## TiH₂/F-terminated diamond(110) Schottky junction
ML-r2SCAN with HSE06 band edges results
remark: this method failed a lab check
n-type SBH: 0.96 eV

## Y5Si3 on SiGe(110)
ML-r2SCAN with HSE06 band edges results
remark: this method failed a lab check
n-type SBH: 0.54 eV